Approximate values from a learned model for known or invented materials

Cu4ZrO4 in P-1, (-111) surface; ML-DFT (r2SCAN); surface energy: 0.63 J/m²
Mg₂SiO₄(101)/trigonal Si₃N₄(101̄0) interface; ML-r2SCAN+rVV10 with HSE06 band edges; valence band lineup (film measured from the substrate): -1.71 eV
tetragonal sodium orthothiosilicate in P4̄2₁c, temperature: 300; ML-DFT (r2SCAN); average lattice thermal conductivity κL at 300 K without isotope scattering (Boltzmann transport equation, r2SCAN): 1.06 W/(m·K)
NiAu on amorphous ZrO₂; ML-DFT (r2SCAN) (remark: a learned potential made the glass); unrelaxed work of adhesion: 1.01 J/m²
amorphous La₀.₄₈Ta₀.₃₆Sr₀.₀₉Si₀.₀₇O₁.₈₅; ML-DFT (r2SCAN) (remark: a learned potential made the glass); estimated gap with tail states: 4.10 eV
Cu2CaCo in P63/mmc; ML-DFT (r2SCAN); enthalpy of formation: 0.01 eV per atom
tetragonal Al₂Cu₉Nd(112) slab in I4₁/amd; an ML model of the study of adsorption in HSE06 (starting from r2SCAN's structures); hydrogen adsorption energy calculated with the HSE06 hybrid functional: -0.62 eV
monoclinic GaAcCa₂Te₄ in P2/m; ML-r2SCAN+rVV10; estimated E_gap: 0.83 eV
monolayer WSe₂ supported on Ag(111); ML-r2SCAN+rVV10; rigid work of separation: 0.64 J/m²
Si-terminated W₅Si₃(110) covered by RuAl(110); ML-r2SCAN+rVV10 (remark: this method failed a lab check); ideal work of separation: 3.87 J/m²
amorphous Nb59Fe37Ta4 oxide; ML-DFT (r2SCAN) (remark: a learned potential made the glass); static k value: 21.2
ReSi on GaAs(110); ML-r2SCAN with HSE06 band edges (remark: this method failed a lab check); Schottky barrier height for electrons: 0.60 eV